Q: What does ML-HSE06 with spin–orbit coupling give for InAs0.75P0.25/Hg0.625Zn0.375Te on Hg0.5Cd0.5Te(001) (remark: this method failed a lab check)?
A: The E<sub>v</sub>(InAs<sub>0.75</sub>P<sub>0.25</sub>) - E<sub>v</sub>(Hg<sub>0.625</sub>Zn<sub>0.375</sub>Te) is -0.1 eV.

Q: What does ML-HSE06 with spin–orbit coupling give for the junction between InP<sub>0.8125</sub>As<sub>0.1875</sub> and AlSb<sub>0.125</sub>As<sub>0.875</sub>, pseudomorphic on InP(001) (remark: this method failed a lab check)?
A: The E<sub>v</sub>(InAs<sub>0.1875</sub>P<sub>0.8125</sub>) - E<sub>v</sub>(AlAs<sub>0.875</sub>Sb<sub>0.125</sub>) is -0.1 eV.

Q: What does ML-HSE06 with spin–orbit coupling give for the junction between In<sub>0.25</sub>Al<sub>0.75</sub>As<sub>0.4375</sub>P<sub>0.5625</sub> and AlSb<sub>0.5</sub>As<sub>0.5</sub>, pseudomorphic on Al<sub>0.125</sub>Ga<sub>0.875</sub>As<sub>0.75</sub>Sb<sub>0.25</sub>(001) (remark: this method failed a lab check)?
A: The E<sub>v</sub>(In<sub>0.25</sub>Al<sub>0.75</sub>As<sub>0.4375</sub>P<sub>0.5625</sub>) - E<sub>v</sub>(AlAs<sub>0.5</sub>Sb<sub>0.5</sub>) is -0.7 eV.

Q: What does ML-HSE06 with spin–orbit coupling give for the junction between In<sub>0.5</sub>Al<sub>0.1875</sub>Ga<sub>0.3125</sub>As and In<sub>0.6875</sub>Al<sub>0.3125</sub>As<sub>0.5625</sub>P<sub>0.4375</sub>, pseudomorphic on InP(001) (remark: this method failed a lab check)?
A: The E<sub>v</sub>(In<sub>0.5</sub>Al<sub>0.1875</sub>Ga<sub>0.3125</sub>As) - E<sub>v</sub>(In<sub>0.6875</sub>Al<sub>0.3125</sub>As<sub>0.5625</sub>P<sub>0.4375</sub>) is 0.2 eV.

Q: What does ML-HSE06 with spin–orbit coupling give for the junction between Ga<sub>0.5</sub>In<sub>0.5</sub>As and Al<sub>0.5</sub>Ga<sub>0.5</sub>As<sub>0.25</sub>Sb<sub>0.75</sub>, pseudomorphic on AlAs<sub>0.25</sub>Sb<sub>0.75</sub>(001) (remark: this method failed a lab check)?
A: The E<sub>v</sub>(In<sub>0.5</sub>Ga<sub>0.5</sub>As) - E<sub>v</sub>(Al<sub>0.5</sub>Ga<sub>0.5</sub>As<sub>0.25</sub>Sb<sub>0.75</sub>) is -0.2 eV.

Q: What does ML-HSE06 with spin–orbit coupling give for the junction between Cd<sub>0.5625</sub>Zn<sub>0.4375</sub>Se and InP, pseudomorphic on Si<sub>0.25</sub>Ge<sub>0.75</sub>(001) (remark: this method failed a lab check)?
A: The E<sub>v</sub>(Zn<sub>0.4375</sub>Cd<sub>0.5625</sub>Se) - E<sub>v</sub>(InP) is -0.4 eV.

Task: estimate the ML-HSE06 with spin–orbit coupling result for In0.875Ga0.125As/In0.5Al0.5As0.8125P0.1875 on GaP(001) (remark: this method failed a lab check).
Answer: E<sub>v</sub>(In<sub>0.875</sub>Ga<sub>0.125</sub>As) - E<sub>v</sub>(In<sub>0.5</sub>Al<sub>0.5</sub>As<sub>0.8125</sub>P<sub>0.1875</sub>) 0.5 eV

Task: estimate the ML-HSE06 with spin–orbit coupling result for the junction between InP<sub>0.6875</sub>As<sub>0.3125</sub> and Al<sub>0.4375</sub>In<sub>0.5625</sub>P, pseudomorphic on InAs<sub>0.25</sub>P<sub>0.75</sub>(001) (remark: this method failed a lab check).
Answer: E<sub>v</sub>(InAs<sub>0.3125</sub>P<sub>0.6875</sub>) - E<sub>v</sub>(In<sub>0.5625</sub>Al<sub>0.4375</sub>P) 0.2 eV

Task: estimate the ML-HSE06 with spin–orbit coupling result for Al0.5Ga0.5P/Al0.1875Ga0.8125As on GaP(110) (remark: this method failed a lab check).
Answer: E<sub>v</sub>(Al<sub>0.5</sub>Ga<sub>0.5</sub>P) - E<sub>v</sub>(Al<sub>0.1875</sub>Ga<sub>0.8125</sub>As) -1.0 eV

Task: estimate the ML-HSE06 with spin–orbit coupling result for the junction between In<sub>0.75</sub>Ga<sub>0.25</sub>As<sub>0.25</sub>P<sub>0.75</sub> and Sn<sub>0.125</sub>Ge<sub>0.875</sub>, pseudomorphic on GaAs(001) (remark: this method failed a lab check).
Answer: E<sub>v</sub>(In<sub>0.75</sub>Ga<sub>0.25</sub>As<sub>0.25</sub>P<sub>0.75</sub>) - E<sub>v</sub>(Ge<sub>0.875</sub>Sn<sub>0.125</sub>) -1.0 eV

Task: estimate the ML-HSE06 with spin–orbit coupling result for the junction between InSb<sub>0.0625</sub>As<sub>0.9375</sub> and In<sub>0.1875</sub>Al<sub>0.25</sub>Ga<sub>0.5625</sub>Sb, pseudomorphic on GaSb(001) (remark: this method failed a lab check).
Answer: E<sub>v</sub>(InAs<sub>0.9375</sub>Sb<sub>0.0625</sub>) - E<sub>v</sub>(In<sub>0.1875</sub>Al<sub>0.25</sub>Ga<sub>0.5625</sub>Sb) -0.5 eV

Q: What does ML-HSE06 with spin–orbit coupling give for the junction between Ga<sub>0.8125</sub>Al<sub>0.1875</sub>As and Mg<sub>0.125</sub>Cd<sub>0.875</sub>Se, pseudomorphic on CdSe(001) (remark: this method failed a lab check)?
A: The E<sub>v</sub>(Al<sub>0.1875</sub>Ga<sub>0.8125</sub>As) - E<sub>v</sub>(Cd<sub>0.875</sub>Mg<sub>0.125</sub>Se) is 1.1 eV.

Q: What does ML-HSE06 with spin–orbit coupling give for GaP/Hg0.1875Zn0.8125S0.5Se0.5 on Al0.375Ga0.625P(001) (remark: this method failed a lab check)?
A: The E<sub>v</sub>(GaP) - E<sub>v</sub>(Hg<sub>0.1875</sub>Zn<sub>0.8125</sub>S<sub>0.5</sub>Se<sub>0.5</sub>) is 0.3 eV.

Task: estimate the ML-HSE06 with spin–orbit coupling result for the junction between AlSb<sub>0.125</sub>As<sub>0.875</sub> and Al<sub>0.9375</sub>Ga<sub>0.0625</sub>As<sub>0.3125</sub>P<sub>0.6875</sub>, pseudomorphic on Al<sub>0.125</sub>Ga<sub>0.875</sub>P(001) (remark: this method failed a lab check).
Answer: E<sub>v</sub>(AlAs<sub>0.875</sub>Sb<sub>0.125</sub>) - E<sub>v</sub>(Al<sub>0.9375</sub>Ga<sub>0.0625</sub>As<sub>0.3125</sub>P<sub>0.6875</sub>) 0.7 eV

Task: estimate the ML-HSE06 with spin–orbit coupling result for In0.5625Ga0.4375As0.0625Sb0.9375/In0.25Al0.375Ga0.375As0.1875Sb0.8125 on InAs(001) (remark: this method failed a lab check).
Answer: E<sub>v</sub>(In<sub>0.5625</sub>Ga<sub>0.4375</sub>As<sub>0.0625</sub>Sb<sub>0.9375</sub>) - E<sub>v</sub>(In<sub>0.25</sub>Al<sub>0.375</sub>Ga<sub>0.375</sub>As<sub>0.1875</sub>Sb<sub>0.8125</sub>) 0.4 eV

Q: What does ML-HSE06 with spin–orbit coupling give for the junction between GaSb<sub>0.5625</sub>As<sub>0.4375</sub> and InAs, pseudomorphic on In<sub>0.25</sub>Ga<sub>0.75</sub>Sb(001) (remark: this method failed a lab check)?
A: The E<sub>v</sub>(GaAs<sub>0.4375</sub>Sb<sub>0.5625</sub>) - E<sub>v</sub>(InAs) is 0.5 eV.

Q: What does ML-HSE06 with spin–orbit coupling give for the junction between ZnTe<sub>0.375</sub>Se<sub>0.625</sub> and Ga<sub>0.8125</sub>Al<sub>0.1875</sub>As, pseudomorphic on Al<sub>0.125</sub>Ga<sub>0.875</sub>P(001) (remark: this method failed a lab check)?
A: The E<sub>v</sub>(ZnSe<sub>0.625</sub>Te<sub>0.375</sub>) - E<sub>v</sub>(Al<sub>0.1875</sub>Ga<sub>0.8125</sub>As) is -0.2 eV.

Task: estimate the ML-HSE06 with spin–orbit coupling result for the junction between AlAs and In<sub>0.5</sub>Al<sub>0.375</sub>Ga<sub>0.125</sub>P, pseudomorphic on GaAs(110) (remark: this method failed a lab check).
Answer: E<sub>v</sub>(AlAs) - E<sub>v</sub>(In<sub>0.5</sub>Al<sub>0.375</sub>Ga<sub>0.125</sub>P) 0.1 eV

Q: What does ML-HSE06 with spin–orbit coupling give for the junction between InSb<sub>0.4375</sub>P<sub>0.5625</sub> and Ga<sub>0.3125</sub>Al<sub>0.6875</sub>Sb, pseudomorphic on In<sub>0.75</sub>Al<sub>0.25</sub>As(001) (remark: this method failed a lab check)?
A: The E<sub>v</sub>(InP<sub>0.5625</sub>Sb<sub>0.4375</sub>) - E<sub>v</sub>(Al<sub>0.6875</sub>Ga<sub>0.3125</sub>Sb) is -0.1 eV.

Q: What does ML-HSE06 with spin–orbit coupling give for the junction between GaSb and InSb<sub>0.1875</sub>P<sub>0.8125</sub>, pseudomorphic on In<sub>0.625</sub>Al<sub>0.375</sub>As(001) (remark: this method failed a lab check)?
A: The E<sub>v</sub>(GaSb) - E<sub>v</sub>(InP<sub>0.8125</sub>Sb<sub>0.1875</sub>) is 0.8 eV.

Q: What does ML-HSE06 with spin–orbit coupling give for the junction between In<sub>0.1875</sub>Ga<sub>0.8125</sub>As<sub>0.9375</sub>Sb<sub>0.0625</sub> and In<sub>0.3125</sub>Al<sub>0.3125</sub>Ga<sub>0.375</sub>P, pseudomorphic on GaAs(001) (remark: this method failed a lab check)?
A: The E<sub>v</sub>(In<sub>0.1875</sub>Ga<sub>0.8125</sub>As<sub>0.9375</sub>Sb<sub>0.0625</sub>) - E<sub>v</sub>(In<sub>0.3125</sub>Al<sub>0.3125</sub>Ga<sub>0.375</sub>P) is 0.8 eV.

Q: What does ML-HSE06 with spin–orbit coupling give for the junction between In<sub>0.125</sub>Al<sub>0.5</sub>Ga<sub>0.375</sub>N and Al<sub>0.6875</sub>In<sub>0.3125</sub>N, pseudomorphic on GaN(0001) (remark: this method failed a lab check)?
A: The E<sub>v</sub>(In<sub>0.125</sub>Al<sub>0.5</sub>Ga<sub>0.375</sub>N) - E<sub>v</sub>(In<sub>0.3125</sub>Al<sub>0.6875</sub>N) is -0.2 eV.

Q: What does ML-HSE06 with spin–orbit coupling give for the junction between MgTe<sub>0.5625</sub>S<sub>0.4375</sub> and MgTe<sub>0.5625</sub>Se<sub>0.4375</sub>, pseudomorphic on GaSb(001) (remark: this method failed a lab check)?
A: The E<sub>v</sub>(MgS<sub>0.4375</sub>Te<sub>0.5625</sub>) - E<sub>v</sub>(MgSe<sub>0.4375</sub>Te<sub>0.5625</sub>) is 0.0 eV.

Task: estimate the ML-HSE06 with spin–orbit coupling result for Si0.96875Ge0.03125/Si0.75Ge0.25 on Ge(110) (remark: this method failed a lab check).
Answer: E<sub>v</sub>(Si<sub>0.96875</sub>Ge<sub>0.03125</sub>) - E<sub>v</sub>(Si<sub>0.75</sub>Ge<sub>0.25</sub>) -0.1 eV

Q: What does ML-HSE06 with spin–orbit coupling give for the junction between In<sub>0.3125</sub>Ga<sub>0.6875</sub>As<sub>0.9375</sub>P<sub>0.0625</sub> and Ga<sub>0.125</sub>In<sub>0.875</sub>As, pseudomorphic on InP(110) (remark: this method failed a lab check)?
A: The E<sub>v</sub>(In<sub>0.3125</sub>Ga<sub>0.6875</sub>As<sub>0.9375</sub>P<sub>0.0625</sub>) - E<sub>v</sub>(In<sub>0.875</sub>Ga<sub>0.125</sub>As) is -0.1 eV.

Task: estimate the ML-HSE06 with spin–orbit coupling result for the junction between Al<sub>0.8125</sub>Ga<sub>0.1875</sub>As<sub>0.875</sub>Sb<sub>0.125</sub> and Al<sub>0.3125</sub>Ga<sub>0.6875</sub>As<sub>0.625</sub>P<sub>0.375</sub>, pseudomorphic on GaAs(001) (remark: this method failed a lab check).
Answer: E<sub>v</sub>(Al<sub>0.8125</sub>Ga<sub>0.1875</sub>As<sub>0.875</sub>Sb<sub>0.125</sub>) - E<sub>v</sub>(Al<sub>0.3125</sub>Ga<sub>0.6875</sub>As<sub>0.625</sub>P<sub>0.375</sub>) 0.1 eV

Q: What does ML-HSE06 with spin–orbit coupling give for the junction between Cd<sub>0.625</sub>Zn<sub>0.375</sub>Se and In<sub>0.625</sub>Al<sub>0.375</sub>As<sub>0.75</sub>P<sub>0.25</sub>, pseudomorphic on GaAs<sub>0.5</sub>P<sub>0.5</sub>(110) (remark: this method failed a lab check)?
A: The E<sub>v</sub>(Zn<sub>0.375</sub>Cd<sub>0.625</sub>Se) - E<sub>v</sub>(In<sub>0.625</sub>Al<sub>0.375</sub>As<sub>0.75</sub>P<sub>0.25</sub>) is -0.6 eV.

Q: What does ML-HSE06 with spin–orbit coupling give for the junction between ZnTe<sub>0.8125</sub>S<sub>0.1875</sub> and In<sub>0.0625</sub>Al<sub>0.875</sub>Ga<sub>0.0625</sub>As, pseudomorphic on GaAs(001) (remark: this method failed a lab check)?
A: The E<sub>v</sub>(ZnS<sub>0.1875</sub>Te<sub>0.8125</sub>) - E<sub>v</sub>(In<sub>0.0625</sub>Al<sub>0.875</sub>Ga<sub>0.0625</sub>As) is 0.5 eV.

Task: estimate the ML-HSE06 with spin–orbit coupling result for In0.6875Ga0.3125Sb/Hg0.6875Cd0.3125Se0.1875Te0.8125 on CdS0.1875Te0.8125(110) (remark: this method failed a lab check).
Answer: E<sub>v</sub>(In<sub>0.6875</sub>Ga<sub>0.3125</sub>Sb) - E<sub>v</sub>(Hg<sub>0.6875</sub>Cd<sub>0.3125</sub>Se<sub>0.1875</sub>Te<sub>0.8125</sub>) 0.3 eV

Task: estimate the ML-HSE06 with spin–orbit coupling result for the junction between Ga<sub>0.3125</sub>Al<sub>0.6875</sub>N and In<sub>0.25</sub>Al<sub>0.5625</sub>Ga<sub>0.1875</sub>N, pseudomorphic on ZnO(0001) (remark: this method failed a lab check).
Answer: E<sub>v</sub>(Al<sub>0.6875</sub>Ga<sub>0.3125</sub>N) - E<sub>v</sub>(In<sub>0.25</sub>Al<sub>0.5625</sub>Ga<sub>0.1875</sub>N) -0.2 eV

Task: estimate the ML-HSE06 with spin–orbit coupling result for the junction between Ga<sub>0.5</sub>Al<sub>0.5</sub>Sb and MgTe, pseudomorphic on Zn<sub>0.125</sub>Cd<sub>0.875</sub>Se(001) (remark: this method failed a lab check).
Answer: E<sub>v</sub>(Al<sub>0.5</sub>Ga<sub>0.5</sub>Sb) - E<sub>v</sub>(MgTe) 1.3 eV

Task: estimate the ML-HSE06 with spin–orbit coupling result for the junction between In<sub>0.25</sub>Ga<sub>0.75</sub>As<sub>0.3125</sub>Sb<sub>0.6875</sub> and GaP<sub>0.25</sub>As<sub>0.75</sub>, pseudomorphic on GaAs(001) (remark: this method failed a lab check).
Answer: E<sub>v</sub>(In<sub>0.25</sub>Ga<sub>0.75</sub>As<sub>0.3125</sub>Sb<sub>0.6875</sub>) - E<sub>v</sub>(GaAs<sub>0.75</sub>P<sub>0.25</sub>) 1.0 eV